Properties predicted by machine learning for real and hypothetical materials

compound; theory; remark; effective work function of the metal on the dielectric [eV]
SiO2 with a GaZr metal gate; ML-DFT (r2SCAN); "a learned potential made the glass; this method failed a lab check"; 4.00
Au3Lu on amorphous Al2O3 with 7 O/nm² between them; ML-DFT (r2SCAN); "a learned potential made the glass; this method failed a lab check"; 5.27
HfO2 with an IrZn metal gate, interfacial oxygen 4.5 nm⁻²; ML-DFT (r2SCAN); "a learned potential made the glass; this method failed a lab check"; 4.86
crystalline Nb3HfMo4 on amorphous HfO2 with 4.5 O/nm² between them; ML-DFT (r2SCAN); "a learned potential made the glass; this method failed a lab check"; 4.04
Al2O3 with a crystalline Ti3ZrN4 metal gate; ML-DFT (r2SCAN); "a learned potential made the glass; this method failed a lab check"; 3.25
Al2O3 with a crystalline W3AlC4 metal gate, interfacial oxygen 4.5 nm⁻²; ML-DFT (r2SCAN); "a learned potential made the glass; this method failed a lab check"; 4.31
HfO2 with a MgAl metal gate; ML-DFT (r2SCAN); "a learned potential made the glass; this method failed a lab check"; 3.30
HfO2 with a Ni3Ba metal gate; ML-DFT (r2SCAN); "a learned potential made the glass; this method failed a lab check"; 3.41
HfO2 with a Ni3Co metal gate; ML-DFT (r2SCAN); "a learned potential made the glass; this method failed a lab check"; 4.31
Al2O3 with a Sn3Ir metal gate; ML-DFT (r2SCAN); "a learned potential made the glass; this method failed a lab check"; 4.24
NbPt on amorphous ZrO2 with 2 O/nm² between them; ML-DFT (r2SCAN); "a learned potential made the glass; this method failed a lab check"; 4.13
HfO2 with a Fe3Zr metal gate; ML-DFT (r2SCAN); "a learned potential made the glass; this method failed a lab check"; 3.72
Sb3Ti on amorphous Al2O3 with 2 O/nm² between them; ML-DFT (r2SCAN); "a learned potential made the glass; this method failed a lab check"; 4.59
largely disordered LaRu on amorphous Al2O3 with 7 O/nm² between them; ML-DFT (r2SCAN); "a learned potential made the glass; this method failed a lab check"; 3.19
HfO2 with a crystalline TaSc metal gate; ML-DFT (r2SCAN); "a learned potential made the glass; this method failed a lab check"; 3.51
HfO2 with a Pd3Mo metal gate; ML-DFT (r2SCAN); "a learned potential made the glass; this method failed a lab check"; 4.52